Properties predicted by machine learning for real and hypothetical materials (not simulated directly)

ML-RPBE gives a monoclinic Mn31YSi8Ge12(001) slab in Pm, monoclinic a RPBE-calculated nitrogen adsorption energy ΔE_N* of -0.8 eV.